Estimates, from a fitted model

For each compound: ML-estimated modulus of elasticity [GPa]; ML-estimated thermal conductivity [W/(cm K)]
TmSbO4 is 183, 0.055
terbium niobium oxide Tb3NbO7 is 195, 0.0098
TiFe0.6318In0.0333Co0.5Sb is 169, 0.074
V-Mo compound V0.9Mo0.1 is 128, 0.226
titanium molybdenum carbide Ti0.37Mo0.63C is 484, 0.333
V2GeS6 is 57, 0.0242
W(CoC)2 [#140] is 348, 0.194
tantalum germanide Ta3Ge is 221, 0.116
ytterbium chromium carbide Yb2Cr2C3 is 177, 0.060
Ag-Pb compound Ag3Pb is 60, 0.58
CeP3O6 [C2/c] is 60, 0.0294
Mn2P2Se is 129, 0.0499
ZnAl6 is 85, 1.22
titanium tungsten carbide Ti0.82W0.18C is 498, 0.292
Ta0.93GeW0.07 is 239, 0.096
Sc3Nb2C3N2 is 363, 0.220
MnSi0.9Ge0.1 is 263, 0.057
calcium palladium phosphide CaPd2P4 [#71] is 104, 0.064
Al-Ga-Ni compound Al1.91Ga1.09Ni2 is 203, 0.81
calcium monocarbide is 66, 0.111
Eu-Y compound Eu0.5Y0.5 is 29.8, 0.071
Er2Al2Si6Fe2O21 is 162, 0.0410
Bi-Yb compound BiYb is 54, 0.070
InZrCN is 220, 0.142
Cr-Ru compound CrRu is 269, 0.259
Ti-Cr-Ag compound Ti0.92Cr0.08Ag [#225] is 116, 0.275
Ti0.82Zr0.18B2 is 555, 0.94
vanadium hafnium nitride V0.9Hf0.1N is 374, 0.096
hafnium titanium tungsten carbide HfTiWC3 is 480, 0.169
Ba0.42Ni4Sb10.97Sn1.03 is 109, 0.129
Co-Pb compound CoPb is 136, 0.119
Zr-Nb compound Zr0.07Nb0.93 is 83, 0.252